ML estimates for known or invented materials:

Sr₂HgRhO₆ (P2₁/c, no. 14) (at 300 K) was studied in ML-DFT-r2SCAN, where its frequency at 90% cumulative lattice thermal conductivity equals 204 cm^-1. Within ML-DFT-r2SCAN, Na₂PtCr₂O₈ (P1̄, no. 2) is found to have a cell volume per atom of 13.8 Å³ per atom. Within ML-DFT-r2SCAN, MnInCoSiPd₇ (Pnma, no. 62) is found to have a density of states at the Fermi energy of 0.312 per eV per atom. Within ML-DFT-r2SCAN, Cr₂Co₃Ir₃ (Amm2, no. 38) is found to have a free-carrier plasma energy without interband screening of 4.06 eV. Within ML-r²SCAN+U+rVV10 shifted to the HSE06 gap, NiSnF6 (R-3) is found to have an E_onset (direct absorption, α = 1/μm) of 6.07 eV. Si₂CaPd₄As₃ (P4̄m2, no. 115) was studied in ML-DFT-r2SCAN, where its interband imaginary permittivity ε″ at 5 eV equals 7.22. Within ML-DFT-r2SCAN, the (10-1) surface of ZnCdHgGeO5 (P-1) is found to have an ESS − EV (filled surface states) of 0.244 eV. Within ML-DFT-r2SCAN, Ni4CuZn5 (P4/mmm) is found to have a reflectance (λ = 650 nm) of 65.4 %.